# Approximate values from a learned model (not simulated directly)

ML-r2SCAN+rVV10 with HSE06 band edges run on RuAs₂(101) covered by PaAs(100), lattice match 2 (remark: this method failed a lab check) finished: electron barrier = 0.51 eV
ML-r2SCAN+rVV10 with HSE06 band edges run on Pnma Ni3B(010) on P3221 SnO2(10-10) (remark: this method failed a lab check) finished: electron barrier = 0.33 eV
ML-r2SCAN+rVV10 with HSE06 band edges run on SrO(100) covered by W₂C(101) (remark: this method failed a lab check) finished: electron barrier = 0.91 eV
ML-r2SCAN+rVV10 with HSE06 band edges run on GaF₃(101̄1) covered by NbSi₂(0001), lattice match 2 (remark: this method failed a lab check) finished: electron barrier = 1.59 eV
ML-r2SCAN+rVV10 with HSE06 band edges run on SrTiO₃(100) covered by Hf₂S(0001) (remark: this method failed a lab check) finished: electron barrier = 0.08 eV
ML-r2SCAN+rVV10 with HSE06 band edges run on BAs(111)A covered by YPt₂(100), lattice match 3 (remark: this method failed a lab check) finished: electron barrier = 1.24 eV
ML-r2SCAN+rVV10 with HSE06 band edges run on BaAu₂P₄(011) covered by HoHg(111) (remark: this method failed a lab check; 4f levels left out) finished: electron barrier = 0.27 eV
ML-r2SCAN+rVV10 with HSE06 band edges run on AgAlS₂(103) covered by Co₂MnSi(110), lattice match 2 (remark: this method failed a lab check) finished: electron barrier = 1.49 eV
ML-r2SCAN+rVV10 with HSE06 band edges run on SrCuAs(101̄0) covered by hexagonal NbN(101̄0) (remark: this method failed a lab check) finished: electron barrier = 0.73 eV
ML-r2SCAN+rVV10 with HSE06 band edges run on I4/mmm In(101) on P63/m PrBr3(10-10) (remark: this method failed a lab check; 4f levels left out) finished: electron barrier = 0.76 eV
ML-r2SCAN+rVV10 with HSE06 band edges run on PbTe(110) covered by Ru₅Si₃(010) (remark: this method failed a lab check) finished: electron barrier = -0.23 eV
ML-r2SCAN+rVV10 with HSE06 band edges run on SnO₂(100) covered by AuZn(110), lattice match 4 (remark: this method failed a lab check) finished: electron barrier = -0.31 eV
ML-r2SCAN+rVV10 with HSE06 band edges run on Im-3m Ta(110) on Pn-3m Ag2O(100) (remark: this method failed a lab check) finished: electron barrier = -0.02 eV
ML-r2SCAN+rVV10 with HSE06 band edges run on Sb₂TeSe₂(0001) covered by hexagonal C(0001) (remark: this method failed a lab check) finished: electron barrier = -0.06 eV
ML-r2SCAN+rVV10 with HSE06 band edges run on PdSe(100) covered by Pt(111) (remark: this method failed a lab check) finished: electron barrier = 0.15 eV
ML-r2SCAN+rVV10 with HSE06 band edges run on CoCr₂O₄(110) covered by FeCo(110) (remark: this method failed a lab check) finished: electron barrier = 1.95 eV
ML-r2SCAN+rVV10 with HSE06 band edges run on CdZnTe₂(001) [zincblende (100)] covered by TiAlN₂(001) [rock salt (100)] (remark: this method failed a lab check) finished: electron barrier = 0.19 eV
ML-r2SCAN+rVV10 with HSE06 band edges run on hexagonal Si₃N₄(101̄0) covered by Ac(111) (remark: this method failed a lab check) finished: electron barrier = 3.19 eV
ML-r2SCAN+rVV10 with HSE06 band edges run on KLaTe₂(0001) covered by VNi₃(101) (remark: this method failed a lab check) finished: electron barrier = 0.39 eV
ML-r2SCAN+rVV10 with HSE06 band edges run on ScPdSb(110) covered by La₂BiO₂(101) (remark: this method failed a lab check) finished: electron barrier = 0.53 eV
ML-r2SCAN+rVV10 with HSE06 band edges run on AlSb(110) covered by ThIr₅(101̄0) (remark: this method failed a lab check) finished: electron barrier = 0.93 eV
ML-r2SCAN+rVV10 with HSE06 band edges run on Fm-3m NbN(100) on P3121 GeO2(10-10) (remark: this method failed a lab check) finished: electron barrier = 1.13 eV
ML-r2SCAN+rVV10 with HSE06 band edges run on Fm-3m Al(100) on P21/c ZrO2(110) (remark: this method failed a lab check) finished: electron barrier = 0.93 eV
ML-r2SCAN+rVV10 with HSE06 band edges run on C2/m NbTe2(10-1) on Fm-3m Na2S(110) (remark: this method failed a lab check) finished: electron barrier = 2.10 eV